A fitted model's guesses for materials that may not exist (not simulated directly).

crystal	symmetry	case	method	remark	E(+/0) - E$_{VBM}$ [eV]
Ca3In3Co3Te3As4	P1	Sm on Ca's site	ML-r2SCAN+rVV10 with HSE06 band edges	further charges may be stable; 4f levels left out	0.7
GeSe2	P21/c	Ga on Ge's site	ML-r2SCAN+rVV10 with HSE06 band edges	further charges may be stable	0.4
BaCO3	Pmm2	O vacancy	ML-DD-RSH-CAM	further charges may be stable	4.5
β-silver gallate	-	N replacing O (N$_\text{O}$)	ML-DD-RSH-CAM	further charges may be stable	0.8